Estimated by a model fitted to DFT

wurtzite AlN (P63mc), Ga_N-O_i pair by ML-predicted HSE06 (remark: shallow levels aren't counted) → thermodynamic -1/-2 level above the valence band 3.81 eV
quartz-type GeO2, Fe on the Ge site next to Hf in place of one Ge atom by estimated HSE06 (remark: shallow levels aren't counted) → transition level for +1/0 relative to the VBM 1.19 eV
HfZrO4 (Pc), P on Zr's site next to Sc on Hf's site, an ordered alloy by ML-predicted HSE06 (remark: shallow levels aren't counted) → thermodynamic charge transition level (0/-2) from the valence band 4.47 eV
monoclinic ZrO2, Ga substituting for Zr immediately neighbouring As substituting for O by ML-estimated HSE06 (remark: shallow levels aren't counted) → +7/+6 charge-state transition energy above the VBM 0.01 eV
InGaZnO4 (P2/m), gallium atom occupying an oxygen site next to a V_O vacancy, an ordered alloy by surrogate HSE06 (remark: shallow levels aren't counted) → ε(+3/+2) − E_V 1.72 eV
diamond cubic Si (Fd-3m), Pt on the Si site paired with a Fe interstitial by ML-HSE06 (remark: shallow levels aren't counted) → +1/0 level, VBM-referenced 0.46 eV
cubic BN, substitutional Ca on the B site and Zr on the B sublattice on neighbouring sites by surrogate HSE06 (remark: shallow levels aren't counted) → location of ε(+2/+1) above the valence band edge 0.21 eV
α-Ge, Ge monovacancy directly beside Ni at an interstitial site by surrogate HSE06 (remark: shallow levels aren't counted) → energy of the 0/-1 transition above the valence band top 0.14 eV
ZB GaAs, interstitial C atom immediately neighbouring a single Hf atom replacing Ga by surrogate HSE06 (remark: shallow levels aren't counted) → 0/-1 level, VBM-referenced 1.24 eV
rhombohedral LaAlO3 (R-3c), P on the La sublattice next to Ga on the O sublattice by estimated HSE06 (remark: shallow levels aren't counted) → 0/-1 thermodynamic level (from VBM) 3.31 eV
polar orthorhombic HfO2 (Pca21), N on O's site next to a vacancy of Hf by ML-estimated HSE06 (remark: shallow levels aren't counted) → (0/-1) level measured from the valence band maximum 2.5 eV
ZrSiO4 (I41/amd), N on O's site next to interstitial Cl by surrogate HSE06 (remark: shallow levels aren't counted) → +4/+2 charge-state transition energy above the VBM 0.73 eV
2H-WSe2 (No. 194), defect pair of Mg on the W site and the vanadium interstitial by ML-HSE06 (remark: shallow levels aren't counted) → (-/2-) charge transition level above the VBM 1.42 eV
diamond, nearest-neighbor pair of a Be_i interstitial and Be replacing a C atom by ML-estimated HSE06 (remark: shallow levels aren't counted) → thermodynamic charge transition level (0/-1) from the valence band 2.25 eV
alpha-Al2O3, Re_Al-Mn_i pair by ML-HSE06 (remark: shallow levels aren't counted) → +7/+6 ionization level above the VBM 0.15 eV
cuprite Cu2O, first-neighbour pair formed by a vacancy on the Cu sublattice and one Li atom in place of a host Cu atom by surrogate HSE06 (remark: shallow levels aren't counted) → transition level above valence band (0/-1) 0.41 eV
β-Si3N4 (P63/m), one Ca atom in place of a host Si atom and Ge on the Si sublattice side by side by estimated HSE06 (remark: shallow levels aren't counted) → ε(-1/-2) referenced to the valence band edge 1.9 eV
3C-SiC (F-43m), Na on C's site next to interstitial Si by estimated HSE06 (remark: shallow levels aren't counted) → ε(+1/0) referenced to the valence band edge 1.93 eV
rutile (TiO2), nearest-neighbour configuration of Y substituting for Ti and a single Li interstitial by ML-estimated HSE06 (remark: shallow levels aren't counted) → +1/0 level relative to the VBM 0.38 eV
bixbyite In2O3 (Ia-3), nearest-neighbor pair of S at an O site and Hf in place of one In atom by ML-estimated HSE06 (remark: shallow levels aren't counted) → transition level above valence band (+3/+1) 1.25 eV
rutile SnO2, In at a Sn site next to Ti in place of one Sn atom by ML-HSE06 (remark: shallow levels aren't counted) → (+1/0) level measured from the valence band maximum 0.45 eV
beta-Ga2O3 (C2/m), Ta on Ga's site next to interstitial Cu by ML-estimated HSE06 (remark: shallow levels aren't counted) → thermodynamic charge transition level (+1/-1) from the valence band 4.13 eV
MgO (Fm-3m), Na on Mg's site next to interstitial Co by estimated HSE06 (remark: shallow levels aren't counted) → ε(-1/-2) above the valence band maximum 6.48 eV
cubic Y2O3 (Ia-3), substitutional I on the O site with the Ga_Y substitutional defect as its nearest neighbour by ML-estimated HSE06 (remark: shallow levels aren't counted) → transition level for +1/-1 relative to the VBM 4.59 eV